a-HfO2–Ga3Be interface by ML-r²SCAN (remark: a learned potential made the glass) → unrelaxed work of adhesion 1.6 J/m²
crystalline Cu3Ni on amorphous HfO2 by ML-r²SCAN (remark: a learned potential made the glass) → unrelaxed work of adhesion 1.1 J/m²
a-HfO2–AlTa interface by ML-r²SCAN (remark: a learned potential made the glass) → unrelaxed work of adhesion 2.2 J/m²
crystalline OsNb on amorphous HfO2 by ML-r²SCAN (remark: a learned potential made the glass) → unrelaxed work of adhesion 3.5 J/m²